Machine-learning estimates, not calculations

Calculations on a single Ta atom replacing Hf and Ni at a site normally held by Hf on neighbouring sites in monoclinic HfO2 with ML-HSE06 yield a binding energy (positive if they attract) (Ni_Hf(-2) + Ta_Hf(-1) → Ni_Hf–Ta_Hf(-3)) of 0.15 eV.
With ML-predicted r2SCAN, we obtain for migration of interstitial Au in ZrO2 (P42/nmc) (tetragonal, charge +1) a hopping barrier for long-range diffusion of 1.51 eV.
Calculations on Si on the Al sublattice as a nearest neighbour of one Si atom in place of a host Al atom in α-Al2O3 with ML-predicted HSE06 yield a binding energy of the complex formed via Si_Al(+1) + Si_Al(+1) → Si_Al–Si_Al(+2) of -0.4 eV.
With ML-estimated HSE06, we obtain for a Li_i interstitial beside N substituting for C in 4H-SiC (P63mc) a binding energy (positive if they attract) (between neutral defects) of 1.25 eV.